Neural-network predictions for real and hypothetical materials:

amorphous B1O1.29N0.14 on InAlAs2 by ML-r2SCAN with hybrid band edges (remark: a learned potential made the glass; this method failed a lab check) -> electron barrier 3.7 eV
amorphous Sn₀.₉Be₀.₁O₁.₉ gate dielectric on single-layer WSe₂ by ML-r2SCAN with hybrid band edges (remark: a learned potential made the glass; this method failed a lab check) -> electron barrier -1.8 eV
amorphous Ti₀.₇Hf₀.₃O₁.₂₂Zr₀.₅₂ gate dielectric on 4H-SiC by ML-r2SCAN with hybrid band edges (remark: a learned potential made the glass; this method failed a lab check) -> electron barrier -0.2 eV
amorphous Mg₀.₇Al₀.₃O₀.₈₄N₀.₂₁ gate dielectric on GaN by ML-r2SCAN with hybrid band edges (remark: a learned potential made the glass; this method failed a lab check) -> electron barrier 0.9 eV
amorphous Pr₀.₆Al₀.₄O₁.₅ gate dielectric on single-layer MoTe₂ by ML-r2SCAN with hybrid band edges (remark: a learned potential made the glass; this method failed a lab check; 4f levels left out) -> electron barrier 2.8 eV
amorphous Zn₀.₆Hf₀.₄O₁.₄ gate dielectric on InSb by ML-r2SCAN with hybrid band edges (remark: a learned potential made the glass; this method failed a lab check) -> electron barrier 2.1 eV
amorphous TbYO3 on monolayer WS2 by ML-r2SCAN with hybrid band edges (remark: a learned potential made the glass; this method failed a lab check; 4f levels left out) -> electron barrier 3.0 eV
amorphous Mg₀.₈Ta₀.₂O₁.₃ gate dielectric on GaN by ML-r2SCAN with hybrid band edges (remark: a learned potential made the glass; this method failed a lab check) -> electron barrier 1.5 eV
amorphous Ta₂S₅ gate dielectric on GaN by ML-r2SCAN with hybrid band edges (remark: a learned potential made the glass; this method failed a lab check) -> electron barrier 0.9 eV
amorphous Tm₂O₃ gate dielectric on In₂AsP by ML-r2SCAN with hybrid band edges (remark: a learned potential made the glass; this method failed a lab check; 4f levels left out) -> electron barrier 2.7 eV
amorphous Rh0.7Ta0.3O1.54N0.17 on GaN by ML-r2SCAN with hybrid band edges (remark: a learned potential made the glass; this method failed a lab check) -> electron barrier 0.7 eV
amorphous Al₀.₈Y₀.₂O₁.₂₉N₀.₁₄ gate dielectric on 4H-SiC by ML-r2SCAN with hybrid band edges (remark: a learned potential made the glass; this method failed a lab check) -> electron barrier 0.8 eV
amorphous Al₀.₇Sc₀.₃O₁.₅ gate dielectric on InGaAs₂ by ML-r2SCAN with hybrid band edges (remark: a learned potential made the glass; this method failed a lab check) -> electron barrier 3.1 eV
amorphous Ga0.6Sc0.4O1.5 on 4H-SiC by ML-r2SCAN with hybrid band edges (remark: a learned potential made the glass; this method failed a lab check) -> electron barrier -0.2 eV
amorphous Ge0.6Ca0.4O1.6 on monolayer MoS2 by ML-r2SCAN with hybrid band edges (remark: a learned potential made the glass; this method failed a lab check) -> electron barrier 1.8 eV
amorphous Sc₂Ba₂O₅ gate dielectric on GaN by ML-r2SCAN with hybrid band edges (remark: a learned potential made the glass; this method failed a lab check) -> electron barrier 1.5 eV
amorphous Al0.5Zr0.5O1.27N0.32 on 4H-SiC by ML-r2SCAN with hybrid band edges (remark: a learned potential made the glass; this method failed a lab check) -> electron barrier 0.3 eV
amorphous Tb₀.₇Ba₀.₃O₀.₉₈N₀.₂₅ gate dielectric on Si by ML-r2SCAN with hybrid band edges (remark: a learned potential made the glass; this method failed a lab check; 4f levels left out) -> electron barrier 0.9 eV
amorphous MgSiO3 on GaN by ML-r2SCAN with hybrid band edges (remark: a learned potential made the glass; this method failed a lab check) -> electron barrier 3.0 eV
amorphous Si₀.₉Ho₀.₁O₁.₉₅ gate dielectric on 4H-SiC by ML-r2SCAN with hybrid band edges (remark: a learned potential made the glass; this method failed a lab check; 4f levels left out) -> electron barrier 2.7 eV
amorphous La₀.₈Hf₀.₂O₁.₆ gate dielectric on 3C-SiC by ML-r2SCAN with hybrid band edges (remark: a learned potential made the glass; this method failed a lab check) -> electron barrier 2.9 eV
amorphous Er₀.₇Hf₀.₃ON₀.₄₃ gate dielectric on 4H-SiC by ML-r2SCAN with hybrid band edges (remark: a learned potential made the glass; this method failed a lab check; 4f levels left out) -> electron barrier -0.1 eV
amorphous Al0.6Ta0.4O1.9 on Ge by ML-r2SCAN with hybrid band edges (remark: a learned potential made the glass; this method failed a lab check) -> electron barrier 2.3 eV
amorphous Hf₀.₅Sc₀.₅O₁.₅N₀.₁₇ gate dielectric on single-layer WS₂ by ML-r2SCAN with hybrid band edges (remark: a learned potential made the glass; this method failed a lab check) -> electron barrier 2.1 eV